Q: What does ML-r2SCAN give for CdGeTe3Pb [P-1] (remark: without LO-TO splitting)?
A: The highest-frequency Γ mode without LO–TO splitting is 189 cm^-1.

Q: What does ML-r2SCAN give for LiNbS2 [P6_3/mmc, hexagonal] (remark: without LO-TO splitting)?
A: The highest-frequency Γ mode without LO–TO splitting is 453 cm^-1.

Task: estimate the ML-r2SCAN result for Si6As8Se3 [P31m, trigonal] (remark: without LO-TO splitting).
Answer: highest-frequency Γ mode without LO–TO splitting 472 cm^-1

Q: What does ML-r²SCAN+U give for CoTiRuO6 [P-31c, trigonal] (remark: without LO-TO splitting)?
A: The highest-frequency Γ mode without LO–TO splitting is 709 cm^-1.

Q: What does ML-r2SCAN give for K2Ce(PO4)2 [I4_1/amd, tetragonal] (remark: without LO-TO splitting)?
A: The highest-frequency Γ mode without LO–TO splitting is 1128 cm^-1.

Task: estimate the ML-r²SCAN+U result for Sr2Er3O8 [P-1, triclinic] (remark: without LO-TO splitting).
Answer: highest-frequency Γ mode without LO–TO splitting 870 cm^-1

Q: What does ML-r²SCAN+rVV10 give for Cs3Ce2TlSe2S4 [P6_322, hexagonal] (remark: without LO-TO splitting)?
A: The highest-frequency Γ mode without LO–TO splitting is 279 cm^-1.

Task: estimate the ML-r²SCAN+U result for Sr3Al2MoO9 [P-3m1, trigonal] (remark: without LO-TO splitting).
Answer: highest-frequency Γ mode without LO–TO splitting 856 cm^-1